Estimated by a model fitted to DFT

Calculations on interstitial rhenium diffusion in β-Si₃N₄ (+2 charge state) with surrogate HSE06 hybrid DFT yield a migration barrier of 0.95 eV.
With ML-estimated HSE06 hybrid DFT, we obtain for a pair made of a tantalum substitutional on tungsten and cobalt at an interstitial site (Ta(W)–Coᵢ) in 2H-WSe₂ a complex binding energy (> 0 is attractive) for neutral defects of 1.83 eV.
Calculations on a pair made of a boron substitutional on hafnium and a magnesium substitutional on hafnium (B(Hf)–Mg(Hf)) in orthorhombic HfO₂ (Pca2₁, #29) with surrogate HSE06 hybrid DFT (remark: shallow levels aren't counted) yield a (3-/-) level's depth below the conduction band minimum of 4.22 eV.
With ML-predicted HSE06 hybrid DFT, we obtain for a pair made of a beryllium substitutional on molybdenum and a chlorine substitutional on sulfur (Be(Mo)–Cl(S)) in 2H-MoS₂ a complex binding energy (> 0 is attractive) for neutral defects of 1.96 eV.
Calculations on a pair made of a chlorine substitutional on oxygen and a tantalum substitutional on lanthanum (Cl(O)–Ta(La)) in A-La₂O₃ with ML-HSE06 hybrid DFT (remark: shallow levels aren't counted) yield a (3-/2-) level relative to the valence band maximum of 5.14 eV.
Calculations on a pair made of copper at an interstitial site and fluorine at an interstitial site (Cuᵢ–Fᵢ) in diamond cubic Si (Fd3̄m, #227) with ML-predicted HSE06 hybrid DFT yield a complex binding energy (> 0 is attractive) for neutral defects of 1.43 eV.
With estimated HSE06 hybrid DFT, we obtain for a pair made of a magnesium substitutional on zinc and hydrogen at an interstitial site (Mg(Zn)–Hᵢ) in zinc-blende ZnS (F4̄3m, #216) a complex binding energy (> 0 is attractive) for E_F at the CBM of 0.26 eV.
With estimated r2SCAN meta-GGA, we obtain for interstitial chromium diffusion in diamond-cubic Ge (neutral) a migration barrier of 0.4 eV.
With ML-predicted HSE06 hybrid DFT, we obtain for a pair made of an iron substitutional on gallium and a vacant oxygen site (Fe(Ga)–Va(O)) in monoclinic InGaZnO₄ (P2/m, #10) (an ordered alloy) (remark: shallow levels aren't counted) a (-/+) level relative to the valence band maximum of 2.8 eV.
Calculations on a pair made of a tungsten substitutional on silicon and chlorine at an interstitial site (W(Si)–Clᵢ) in sinoite (Si₂N₂O) with ML-estimated HSE06 hybrid DFT (remark: shallow levels aren't counted) yield a (3-/2-) level's depth below the conduction band minimum of 0.23 eV.
Calculations on Cd on La's site next to interstitial Li in rhombohedral LaAlO3 (R-3c) with estimated HSE06 hybrid DFT (remark: shallow levels aren't counted) yield a (0/+) level's depth below the conduction band minimum of 4.91 eV.
Calculations on a pair made of a molybdenum substitutional on gallium and a silicon substitutional on arsenic (Mo(Ga)–Si(As)) in zinc-blende GaAs (F4̄3m, #216) with surrogate HSE06 hybrid DFT (remark: shallow levels aren't counted) yield a (-/0) level relative to the valence band maximum of 1.14 eV.
With surrogate HSE06 hybrid DFT, we obtain for Be on Ga's site next to P on O's site in beta-Ga2O3 (C2/m) a complex binding energy (> 0 is attractive) for Be(Ga)⁻ + P(O)⁻ -> (Be(Ga)–P(O))²⁻ of -0.49 eV.
With ML-HSE06 hybrid DFT, we obtain for Nb on Ge's site next to Ti on Ge's site in alpha-quartz GeO2 (P3121) a complex binding energy (> 0 is attractive) for neutral defects of 0.21 eV.
With surrogate HSE06 hybrid DFT, we obtain for a pair made of a boron substitutional on zirconium and hydrogen at an interstitial site (B(Zr)–Hᵢ) in monoclinic ZrO₂ a complex binding energy (> 0 is attractive) for B(Zr)⁺ + Hᵢ⁺ -> (B(Zr)–Hᵢ)²⁺ of 0.86 eV.
Calculations on a pair made of a cadmium substitutional on gallium and a lutetium substitutional on gallium (Cd(Ga)–Lu(Ga)) in wurtzite GaN (P6₃mc, #186) with ML-predicted HSE06 hybrid DFT yield a complex binding energy (> 0 is attractive) for Cd(Ga)⁻ + Lu(Ga)⁰ -> (Cd(Ga)–Lu(Ga))⁻ of 0.02 eV.